# Machine-learning estimates for materials that may not exist (not calculations)

We ran ML-DFT (r2SCAN) on La₆Rh₂Pt intermetallic (P3̄1m, No. 162) and found that its real part of the dielectric function at 633 nm is -5.1.